Machine-learning estimates, not calculations

Formula	Functional	Ideal work of separation (W_sep) [J/m^2]
L21 Co2MnAl(110)/cubic V3Ge(110) interface	estimated r2SCAN+rVV10	4.9